Calculated results with some random noise added

monoclinic HfO2, titanium substituting for hafnium paired with a fluorine atom at an interstitial site
functional: approximate HSE06
remark: Ti_Hf–F_i can rearrange into a lower defect; F_i can rearrange into a lower defect
energy released by the reaction Ti_Hf(0) + F_i(-1) → Ti_Hf–F_i(-1): -0.11 eV

Hf0.5Zr0.5O2 in hafnia's polar orthorhombic form, with Hf and Zr in alternate (001) planes, vacancy left by a missing O atom in the first coordination shell of Al occupying one Zr site
functional: approximate HSE06
binding energy, neutral complex from neutral partners: 3.52 eV

zinc-blende GaAs, complex of beryllium substituting for gallium and silicon at an arsenic site
functional: approximate HSE06
binding energy (positive if they attract) (Be_Ga(-1) + Si_As(-1) + h⁺ → Be_Ga–Si_As(-1)): -0.31 eV

β-Ga2O3, Al on Ga's site next to Ca on Ga's site
functional: approximate HSE06
pair binding energy (Al_Ga(0) + Ca_Ga(-1) → Al_Ga–Ca_Ga(-1)): -0.22 eV